A fitted model's guesses for materials that may not exist (not calculations)

Task: estimate the ML-HSE06+SOC result for Al0.5625Ga0.4375As0.4375Sb0.5625/In0.75Ga0.25As on AlAs(001) (remark: this method failed a lab check).
Answer: ΔE_v (Al0.5625Ga0.4375As0.4375Sb0.5625 relative to In0.75Ga0.25As) 0.22 eV

Task: estimate the ML-r2SCAN with HSE06 band edges result for the ZnSe(110)/Ti2Pd interface (remark: this method failed a lab check).
Answer: Schottky barrier Φ_n 0.54 eV